Properties predicted by machine learning for real and hypothetical materials

a (110)-oriented C₆H₁₄O₂S₂ surface [P1̄] was studied in ML-r²SCAN+rVV10, where its γ_surf equals 0.12 J/m2.

a (010)-oriented SmNiSi₃ surface [Cmmm] was studied in ML-r2SCAN, where its γ_surf equals 1.89 J/m2.

the interface of β-(AlₓGa₁₋ₓ)₂O₃ (x = 0.75) with β-Al₁.₂₅In₀.₂₅Ga₀.₅O₃ on β-AlIn₀.₅Ga₀.₅O₃(010) was studied in an ML model of a dielectric-dependent hybrid + SOC (remark: this method failed a lab check), where its VBM of the first layer relative to the second layer equals 0.02 eV.

Within ML-r2SCAN, the (010) surface of ZrPtAs [Pmmn] is found to have a work function Φ of 4.48 eV.

Within ML-r2SCAN, SrCdZn₂S₄ [I4̄2m] is found to have a r2SCAN-calculated ε_inf of 5.31.

Within ML-HSE06, C₁₄H₁₃BrF₄N₂O [P1̄] is found to have an estimated electronic band gap of 4.31 eV.

Y₃Pt₂Zn [Cmmm] was studied in ML-r2SCAN, where its ΔHf equals -0.98 eV/atom.

a (101̄)-oriented Nd₂MgSnO₆ surface [P2₁/c] (from the bulk band edges) was studied in ML-HSE06 (remark: 4f levels left out), where its ionization potential equals 7.25 eV.